Learned estimates of DFT results for possibly hypothetical materials (not first-principles results).

We ran ML-DFT-r2SCAN on CrSb₂ in Pnma and found that its tensile modulus is 95 GPa.

When Ac3AgS3 in Cc is calculated with ML-r2SCAN+rVV10, the tensile modulus is 74 GPa.

When Mg₅Ga₃ in P6₃/mcm is calculated with ML-DFT-r2SCAN, the tensile modulus is 72 GPa.

We ran ML-DFT-r2SCAN on Ti3NiSi2Al3 in P-62m and found that its tensile modulus is 214 GPa.

We ran ML-DFT-r2SCAN on Dy₂CaNb₂ in R-3m and found that its tensile modulus is 49.1 GPa.

We ran ML-DFT-r2SCAN on Ta2W2O11 in P-1 and found that its tensile modulus is 128 GPa.

We ran ML-DFT-r2SCAN on La₃Pd₆Ga₂ in Im-3m and found that its tensile modulus is 94 GPa.

When Au₆IrF₁₂ in R-3 is calculated with ML-DFT-r2SCAN, the tensile modulus is 24.1 GPa.